Estimates, from a fitted model

Columns: ML-estimated thermal conductivity κ [W/m·K]; ML-estimated coefficient of thermal expansion [ppm/K]; ML-estimated atomic volume [Å³]; ML-estimated volume modulus [GPa]
Al₄BaNd₂O₁₀, 2.7 8.8 12.46 140
BeP₂Si, 65 4.3 16.54 100
Cr2Cl3, 1.5 21.0 21.4 26
CGa₂, 15 12.2 14.14 110
Li₀.₉SbTi₀.₁Co, 4.4 16.5 16.21 75
CuCr1.29Sn0.71S4, 1.4 10.6 18.30 79
Mg₀.₉₅Zn₀.₀₅O, 17 11.5 9.31 160
C₄K₃N₅S₂, 1.7 36.6 19.70 12
HfCrSb, 4.9 11.9 18.46 120
As₂S, 2.9 28.4 25.0 13
CuSbZr, 14 12.1 18.71 100
Zr₀.₈Mg₀.₂C₀.₈₇, 21 7.4 13.33 190
ClHg₂I₂, 0.30 39.9 34.6 16
Cr₀.₆Ti₀.₄GeTe₃, 1.1 13.6 27.1 36
Ni₅P₃Sc, 4.5 12.2 12.22 180
LiY0.97Er0.03F4, 5.3 12.0 11.95 80